Estimates, from a fitted model

compound | ML-estimated E_g [eV]
WSe1.2S0.8 = 1.80
Sr2InGaO5 = 3.73
CsEr2AsS7 = 2.45
Bi17P5Pb5S0.86O42.14 = 2.97
Ba0.96Sr0.04MnO3 = 2.41
Pd3Zn0.8Cd1.2O8 (C2/m) = 1.57
Ga1.25In0.75SiSe6Pb = 2.04
Cs9DySe6 = 2.70
CuGaSe1.7Te0.3 = 1.50
RbLiTiO3 = 4.17
LiYbS2 (lithium ytterbium sulfide) = 2.70
Rb2Co0.9Cu2.1S4 = 1.21
CuSbPbS0.8Se2.2 (Pmn2_1) = 1.00
Co3Te2Cl2 = 1.55
BaCu1.98Ag0.02GeS4 = 2.53
Si0.48Ge0.52 (P6_3/mmc) = 1.02
RbAsS2 = 2.41
Y2La2Tl2O7 = 3.42
Hf2S6Pd = 1.22
CuZn2(AsSe4)2 = 1.25
GaAs0.21Sb0.79 = 0.65
Ba3V2(SO4)4 = 2.58
ordered BeSe0.5S0.5 = 3.91
Tb2ZnSe2S2 (R-3m) = 2.22